Machine-learning estimates, not calculations

With estimated r²SCAN, we obtain for P migration by the vacancy mechanism in Ga2O3 (C2/m) (β-phase, on Ga's site, paired with a vacancy of Ga, charge -1) a migration barrier of 3.65 eV. With surrogate HSE06, we obtain for the (Mg_C–K_i) defect complex in diamond (C) a pair binding energy for Mg_C′ + K_i^• -> (Mg_C–K_i)^× (> 0 is attractive) of 2.74 eV. With surrogate r²SCAN, we obtain for interstitial Ru diffusion in zincblende CdTe (q = +1) a migration barrier of 0.66 eV. Calculations on the (Re_Ca–C_i) defect complex in CaF2 (No. 225) with ML-HSE06 yield a pair binding energy for Re_Ca^•• + C_i^•• -> (Re_Ca–C_i)^•••• (> 0 is attractive) of -0.92 eV. With ML-predicted HSE06, we obtain for Be on C's site next to interstitial N in 4H-SiC (P63mc) a pair binding energy for Be_C^× + N_i^• -> (Be_C–N_i)^• (> 0 is attractive) of 3.51 eV. With ML-estimated r²SCAN, we obtain for interstitial Re diffusion in monoclinic ZrO2 (q = +4) a migration barrier of 2.58 eV. With estimated HSE06, we obtain for the (B_La–Cl_O) defect complex in hexagonal La2O3 a pair binding energy for B_La′′ + Cl_O^• -> (B_La–Cl_O)′ (> 0 is attractive) of 1.59 eV. With ML-predicted HSE06, we obtain for Zr on Ga's site next to interstitial Cu in zinc-blende GaAs (F-43m) a pair binding energy for Zr_Ga^• + Cu_i^• -> (Zr_Ga–Cu_i)^•• (> 0 is attractive) of -0.12 eV. Calculations on the (P_Al–Si_Al) defect complex in θ-Al2O3 (No. 12) with ML-estimated HSE06 (remark: shallow levels aren't counted) yield a (+/-) charge transition level above the VBM of 5.28 eV. Calculations on the (H_i–Ni_i) defect complex in hexagonal BN with ML-estimated HSE06 yield a pair binding energy for H_i′ + Ni_i^× -> (H_i–Ni_i)′ (> 0 is attractive) of 0.78 eV. With estimated HSE06, we obtain for the (K_In–Be_i) defect complex in bixbyite In2O3 (No. 206) a pair binding energy for neutral defects (> 0 is attractive) of 5.43 eV. Calculations on the (I_N–Sr_Si) defect complex in β-Si3N4 (No. 176) with estimated HSE06 yield a pair binding energy for I_N^•• + Sr_Si′ -> (I_N–Sr_Si)^• (> 0 is attractive) of 2.63 eV. With ML-estimated HSE06, we obtain for Sb on Ti's site next to a vacancy of Ti in rutile TiO2 (P42/mnm) a pair binding energy for Sb_Ti^• + V_Ti^× -> (Sb_Ti–V_Ti)^• (> 0 is attractive) of 0.14 eV. Calculations on the (Ge_Si–Nb_Hf) defect complex in zircon-type HfSiO4 with ML-predicted HSE06 yield a pair binding energy for Ge_Si^× + Nb_Hf^• -> (Ge_Si–Nb_Hf)^• (> 0 is attractive) of 0.1 eV. With ML-estimated HSE06, we obtain for Y on Hf's site next to interstitial N in monoclinic HfO2 (P21/c) (remark: shallow levels aren't counted) a (0/-) charge transition level above the VBM of 2.82 eV. With ML-predicted HSE06, we obtain for S on N's site next to interstitial F in wurtzite GaN (P63mc) a pair binding energy for S_N^• + F_i′ -> (S_N–F_i)^× (> 0 is attractive) of 0.67 eV. Calculations on vacancy-mediated S diffusion on the Te sublattice in zincblende ZnTe (q = +1) with estimated r²SCAN yield a migration barrier of 1.73 eV. Calculations on the (Ba_Hf–La_Hf) defect complex in HfZrO4 (No. 7) (an ordered alloy) with surrogate HSE06 yield a pair binding energy for Ba_Hf^• + La_Hf^× -> (Ba_Hf–La_Hf)^• (> 0 is attractive) of 0.2 eV. With ML-estimated HSE06, we obtain for the (Ca_In–F_i) defect complex in zincblende InP (No. 216) a pair binding energy for Fermi level at the valence band maximum (> 0 is attractive) of 0.77 eV. With surrogate HSE06, we obtain for the (C_Si–P_O) defect complex in α-quartz SiO2 (No. 154) a pair binding energy for C_Si^• + P_O^•• -> (C_Si–P_O)^••• (> 0 is attractive) of 3.72 eV. With ML-predicted HSE06, we obtain for the (Au_Si–Fe_Si) defect complex in zincblende SiGe (No. 216) (an ordered alloy) a pair binding energy for Fermi level at the valence band maximum (> 0 is attractive) of 0.29 eV. With ML-predicted r²SCAN, we obtain for vacancy-mediated Be diffusion on the Ti sublattice in rocksalt TiC a migration barrier of 4.59 eV. Calculations on the (Li_i–Si_i) defect complex in diamond cubic Si with estimated HSE06 (remark: shallow levels aren't counted) yield a (0/-) charge transition level above the VBM of 0.88 eV. Calculations on the (Cu_W–Zn_W) defect complex in 2H-WSe2 (No. 194) with ML-HSE06 yield a pair binding energy for Cu_W^× + Zn_W′ -> (Cu_W–Zn_W)′ (> 0 is attractive) of 0.94 eV.